Machine-learning estimates, not calculations

With estimated r2SCAN+rVV10, we obtain for Zr₅Si₃(101̄0) (P6₃/mcm) grown on TaN(101̄1) (P6̄2m) an interfacial work of separation of 3.67 J m⁻².
Calculations on P-3m1 PtTe2(0001) on I4/mmm TiAl3(101) with estimated r2SCAN+rVV10 yield an interfacial work of separation of 1.51 J m⁻².
Calculations on ZrGe(001) (Pnma) grown on Zr₅Te₄(100) (I4/m) with estimated r2SCAN+rVV10 yield an interfacial work of separation of 1.11 J m⁻².
Calculations on SiGe(110) (F4̄3m) grown on Mg₃Sb₂(0001) (P3̄m1) with estimated r2SCAN+rVV10 yield an interfacial work of separation of 1.14 J m⁻².
With estimated r2SCAN+rVV10, we obtain for LaS(100) (Fm3̄m) grown on SrN₆(011) (Fddd) (remark: this method failed a lab check: work of separation) an interfacial work of separation of 0.83 J m⁻².
With estimated r2SCAN+rVV10, we obtain for Cs₂PtC₂(101̄0) (P3̄m1) grown on HfO₂(011) (Pbca) an interfacial work of separation of 0.89 J m⁻².
With estimated r2SCAN+rVV10, we obtain for Fm-3m NbC(100) on P6/mmm LaGa2(10-11) an interfacial work of separation of 1.54 J m⁻².
Calculations on Co(0001) (P6₃/mmc) grown on WC(101̄0) (P6̄m2) with estimated r2SCAN+rVV10 yield an interfacial work of separation of 4.95 J m⁻².